orthorhombic O<sub>4</sub>SZn (Pmn2<sub>1</sub>, No. 31)
functional: ML-DFT-r2SCAN
r2SCAN gap without the coupling: 4.90 eV